Estimates from a network trained on simulations for materials that may not exist (not first-principles results).

When F7LuO10Ti6 [C2, #5] is calculated with ML-r²SCAN with spin–orbit coupling, the α (VB spin splitting) is 0.0680 eV Å.

We ran ML-r²SCAN with spin–orbit coupling on H5IN6PbSSi2 [P2_1/c, #14] and found that its α (VB spin splitting) is 0.0000 eV Å.